| formula | symmetry | functional | remark | theoretical minimum κ_L [W/mK] |
|---|---|---|---|---|
| Mg₂Ba₃Si₇ | P6̄2m, No. 189 | ML-r²SCAN | probably metallic, and in good metals electrons carry most of the heat | 0.745 |
| Tl2CBr2 | R-3m | ML-r2SCAN+rVV10 | - | 0.272 |
| GePtAu | P4/nmm, No. 129 | ML-r²SCAN | probably metallic, and in good metals electrons carry most of the heat | 0.472 |
| In₂AsTe | P4/mmm, No. 123 | ML-r2SCAN+rVV10 | probably metallic, and in good metals electrons carry most of the heat | 0.531 |